Surrogate-model predictions

wurtzite GaN, gallium–arsenic complex (Ga_i–As_Ga); ML-HSE06 (remark: shallow levels aren't counted); (+/0) thermodynamic transition level above the valence band edge: 2.98 eV
monoclinic Ga2O3, beryllium–tellurium complex (Be_i–Te_O); estimated HSE06 (remark: shallow levels aren't counted); (6+/4+) thermodynamic transition level above the valence band edge: 0.46 eV
cubic diamond (C), interstitial vanadium paired with substitutional nitrogen; ML-predicted HSE06 (remark: shallow levels aren't counted); acceptor ionization energy (0/-): 4.95 eV
HfZrO4 (Pc), C on Zr's site next to N on O's site, an ordered alloy; ML-predicted HSE06 (remark: shallow levels aren't counted); (3-/5-) thermodynamic transition level above the valence band edge: 5.24 eV
2H-WSe2, tantalum–gallium complex (Ta_W–Ga_W); surrogate HSE06 (remark: shallow levels aren't counted); (2-/3-) thermodynamic transition level above the valence band edge: 1.01 eV
wurtzite ZnO (P6_3mc), iron–aluminum complex (Fe_Zn–Al_Zn); estimated HSE06 (remark: shallow levels aren't counted); (2+/+) thermodynamic transition level above the valence band edge: 1.31 eV
hexagonal La2O3 (P-3m1), nickel–calcium complex (Ni_La–Ca_La); surrogate HSE06 (remark: shallow levels aren't counted); (-/2-) thermodynamic transition level above the valence band edge: 1.33 eV
monoclinic HfO2 (P21/c), interstitial Be next to interstitial Cu; ML-predicted HSE06 (remark: shallow levels aren't counted); (4+/3+) thermodynamic transition level above the valence band edge: 1.77 eV
alpha-Al2O3 (R-3c), C on O's site next to interstitial Be; ML-predicted HSE06 (remark: shallow levels aren't counted); (+/0) thermodynamic transition level above the valence band edge: 3.61 eV
monoclinic ZrO2, hydrogen–beryllium complex (H_i–Be_i); surrogate HSE06 (remark: shallow levels aren't counted); (+/-) thermodynamic transition level above the valence band edge: 4.71 eV
CuAu-I ordered In0.5Ga0.5As (P-4m2), carbon–copper complex (C_i–Cu_Ga), alloy in an ordered configuration; ML-HSE06 (remark: shallow levels aren't counted); (+/0) thermodynamic transition level above the valence band edge: 0.04 eV
Ge-I, iron–vacancy complex (Fe_i–V_Ge); ML-HSE06 (remark: shallow levels aren't counted); (-/2-) thermodynamic transition level above the valence band edge: 0.51 eV
rutile (TiO2), molybdenum–beryllium complex (Mo_Ti–Be_Ti); ML-predicted HSE06 (remark: shallow levels aren't counted); (2+/0) thermodynamic transition level above the valence band edge: 0.56 eV
diamond cubic Si (Fd-3m), Se on Si's site next to interstitial Cu; ML-HSE06 (remark: shallow levels aren't counted); (+/0) thermodynamic transition level above the valence band edge: 0.89 eV
w-AlN, manganese–lithium complex (Mn_Al–Li_Al); ML-predicted HSE06 (remark: shallow levels aren't counted); (2-/3-) thermodynamic transition level above the valence band edge: 3.7 eV
β-Si3N4, zirconium–phosphorus complex (Zr_Si–P_Si); ML-HSE06 (remark: shallow levels aren't counted); (2-/3-) thermodynamic transition level above the valence band edge: 5 eV